Estimates from a network trained on simulations for materials that may not exist (not first-principles results).

NiSi on AlSb(001) was studied in ML-r²SCAN, where its interface energy equals 1.12 J/m². Within ML-r²SCAN, Zr3Co on c-BN(110) is found to have an interface energy of 2.50 J/m². Ca2N/diamond (111) was studied in ML-r²SCAN, where its interface energy equals 3.09 J/m². Within ML-r²SCAN, Sc3In/Si (110) is found to have an interface energy of -0.71 J/m². NiP3/AlN (0001) was studied in ML-r²SCAN, where its interface energy equals 2.02 J/m². Within ML-r²SCAN, Cr3Ga/ZnTe (110) is found to have an interface energy of 1.78 J/m². BaSi/GaN (000-1) was studied in ML-r²SCAN, where its interface energy equals 0.91 J/m². Within ML-r²SCAN, TiIr3 on AlSb(001) is found to have an interface energy of 0.59 J/m². NiSi2/AlGaN2 (000-1) was studied in ML-r²SCAN, where its interface energy equals 1.14 J/m². Within ML-r²SCAN, Ti5Ge3/Si (001) is found to have an interface energy of 0.71 J/m². SrSi/diamond (110) was studied in ML-r²SCAN, where its interface energy equals 3.95 J/m². Pd2B/α-Ga2O3 (0001) was studied in ML-r²SCAN, where its interface energy equals 1.00 J/m². Within ML-r²SCAN, PtSn/Si (111), with P segregation is found to have an interface energy of 0.30 J/m². Within ML-r²SCAN, Sc5Si3/Ga2AsP (110) is found to have an interface energy of -0.51 J/m². Zr3Ir/H-terminated diamond (001) was studied in ML-r²SCAN, where its interface energy equals 1.83 J/m². NbAu2 on AlGaN2(0001) was studied in ML-r²SCAN, where its interface energy equals 1.45 J/m². Within ML-r²SCAN, HfH2 on AlP(110) is found to have an interface energy of 0.98 J/m². Within ML-r²SCAN, Ti3Rh5/α-Ga2O3 (0001) is found to have an interface energy of 0.00 J/m². ReSi/ZnSe (001) was studied in ML-r²SCAN, where its interface energy equals 1.77 J/m². YRh5/GaP (110) was studied in ML-r²SCAN, where its interface energy equals -1.14 J/m². Within ML-r²SCAN, Ba/InAlP2 (001) is found to have an interface energy of -1.87 J/m². Ni3Si on 3C-SiC(110) was studied in ML-r²SCAN, where its interface energy equals 2.10 J/m². Zn on α-Ga2O3(0001) was studied in ML-r²SCAN, where its interface energy equals 0.72 J/m². PtPb4 on GaN(000-1) was studied in ML-r²SCAN, where its interface energy equals 1.54 J/m².